Machine-learning estimates, not calculations

1. cubic GaAs, Na substituting for Ga next to Re occupying one Ga site: ML-predicted HSE06 (remark: shallow levels aren't counted) 0/-1 level below the conduction band minimum 0.59 eV
2. wurtzite GaN, Ca on Ga's site next to Nb on Ga's site: surrogate HSE06 (remark: shallow levels aren't counted) CBM-referenced depth of ε(+1/0) 0.59 eV
3. bixbyite In2O3, Mn atom at an interstitial site beside a Be atom occupying an In site: ML-predicted HSE06 (remark: shallow levels aren't counted) charge transition level (+1/0) below the conduction band minimum 0.1 eV
4. rhombohedral perovskite LaAlO3, Y substituting for Al paired with an extra Co atom between lattice sites at nearest-neighbour distance: ML-predicted HSE06 (remark: shallow levels aren't counted) +1/0 thermodynamic level below the CBM 1.01 eV